Neural-network predictions for materials that may not exist.

ML-r²SCAN with hybrid band edges run on amorphous Lu2O3 on SiGe3 (remark: a learned potential made the glass; this method failed a lab check) finished: conduction band offset (Lu₂O₃ relative to SiGe₃) = 2.3 eV
ML-r2SCAN run on amorphous Si₂₇.₈Al₆.₆Sc₄.₂O₄₀.₅N₂₀.₉ (remark: a learned potential made the glass) finished: formation energy = -2.3 eV per atom
ML-r²SCAN with HSE06 band edges run on CaSn₃/Ge(110) contact (remark: this method failed a lab check) finished: n-type SBH = 0.6 eV
ML-r2SCAN run on LiYZnTeAs₄ (I4̄) finished: optical dielectric constant calculated with r2SCAN = 13
ML-r2SCAN run on amorphous SiO₂/HfO₂ gate stack with 75% Ca–25% Tm oxide dipole layer (remark: a learned potential made the glass; this method failed a lab check; the HfO2 is largely crystalline) finished: threshold voltage shift = -0.74 V
ML-r2SCAN run on Ta2Ni9Rh (P4/mmm) finished: unscreened plasma frequency = 2.5 eV
ML-r²SCAN+rVV10 run on rock salt-type MgO(001) covered by Sr(001) (remark: this method failed a lab check) finished: W_sep = 0.3 J/m^2
ML-r²SCAN+rVV10 run on BaSrMgBi₂ (Cmc2₁), temp. 300 K finished: isotopically pure lattice thermal conductivity = 1.5 W m-1 K-1